Approximate values: calculated results with some random noise added.

The segregation energy (from the interior of AlN) for Si in place of Al or Ga at the interface of AlN on GaN(0001) (2.85×10¹⁴ per cm²), according to approximate HSE06 hybrid DFT, is about -0.4 eV.
The predicted segregation energy (from the interior of GaAs) for Bi substituting for As at the Al₀.₅Ga₀.₅As/GaAs(001) heterointerface (1.56×10¹⁴ atoms/cm²), using approximate r2SCAN meta-GGA, is about -0.04 eV.
For Mn in place of Al, Ga or In at the interface of In0.5Al0.5P on In0.5Ga0.5P(001) (1.55×10¹⁴ per cm²), we find the approximate r2SCAN meta-GGA segregation energy (from the interior of In0.5Ga0.5P) to be 0.04 eV.
The approximate r2SCAN meta-GGA value of the segregation energy (from the interior of Si0.25Ge0.75) for Na as an interstitial at the interface of Ge on Si0.25Ge0.75(001) (1.59×10¹⁴ per cm²) (remark: the alloy is an ordered stand-in) is about 0.01 eV.
For Ge substituting for Ga at the InAs/GaSb(001) heterointerface (1.33×10¹⁴ atoms/cm²), we find the approximate r2SCAN meta-GGA segregation energy (from the interior of GaSb) to be 0.02 eV.
Question: For Zn replacing Ge or Si at the interface between Si₀.₇₅Ge₀.₂₅ and the Si(001) substrate (0.84×10¹⁴ atoms/cm²) (remark: the alloy is an ordered stand-in), what is the segregation energy (from the interior of Si0.75Ge0.25) in approximate r2SCAN meta-GGA? Answer: about 0.06 eV.
Note that the approximate r2SCAN meta-GGA segregation energy (from the interior of In0.5Ga0.5P) for Cd in place of Ga or In at the interface of In0.5Ga0.5P on GaAs(001) (1.56×10¹⁴ per cm²) is -0.14 eV.
For Na as an interstitial at the interface of GaAs on Ge(001) (1.55×10¹⁴ per cm²), we find the approximate HSE06 hybrid DFT segregation energy (from the interior of GaAs) to be -0.24 eV.
The short answer is that the approximate r2SCAN meta-GGA segregation energy (from the interior of Si0.75Ge0.25) for Cl as an interstitial at the interface of Si on Si0.75Ge0.25(001) (1.66×10¹⁴ per cm²) (remark: the alloy is an ordered stand-in) is -0.08 eV.
In this work, the segregation energy (from the interior of Si) for zinc occupying Ge or Si lattice sites at the interface of germanium on (001)-oriented silicon (0.84×10¹⁴ atoms/cm²) at the approximate r2SCAN meta-GGA level is -0.9 eV.
With the approximate r2SCAN meta-GGA functional, the segregation energy (from the interior of GaAs) for Se substituting for As at the Al₀.₅Ga₀.₅As/GaAs(001) heterointerface (1.56×10¹⁴ atoms/cm²) works out to about -0.03 eV.
Here the segregation energy (from the interior of Si) for the GaP/Si(001) heterojunction with Tl replacing an interfacial Si atom (1.69×10¹⁴ atoms/cm²) is given by approximate r2SCAN meta-GGA as -0.60 eV.
The approximate r2SCAN meta-GGA result for the segregation energy (from the interior of Si) of the H interstitial at the interface between Ge and the Si(001) substrate (1.69×10¹⁴ atoms/cm²) is about 0.0 eV.
Density functional theory with approximate HSE06 hybrid DFT puts the segregation energy (from the interior of In0.5Ga0.5P) for Cd substituting for Al, Ga or In at the In₀.₅Al₀.₅P/In₀.₅Ga₀.₅P(001) interface (1.55×10¹⁴ atoms/cm²) at about 0.0 eV.
Question: For Li_i at the Ge/Si₀.₂₅Ge₀.₇₅(001) heterointerface (1.59×10¹⁴ atoms/cm²) (remark: the alloy is an ordered stand-in), what is the segregation energy (from the interior of Ge) in approximate HSE06 hybrid DFT? Answer: about -0.05 eV.
For Sb substituting for N at the AlN/GaN(0001) heterointerface (0.71×10¹⁴ atoms/cm²), the segregation energy (from the interior of GaN) at the approximate r2SCAN meta-GGA level of theory is about 0.0 eV.
As for Sc substituting for Al, Ga or In at the In₀.₅Al₀.₅P/In₀.₅Ga₀.₅P(001) interface (0.78×10¹⁴ atoms/cm²), the segregation energy (from the interior of In0.5Al0.5P) with approximate r2SCAN meta-GGA comes out at about 0.0 eV.
According to approximate HSE06 hybrid DFT, the segregation energy (from the interior of Si) for Bi substituting for Ge or Si at the Si/Si₀.₇₅Ge₀.₂₅(001) interface (1.66×10¹⁴ atoms/cm²) (remark: the alloy is an ordered stand-in) equals about -0.02 eV.
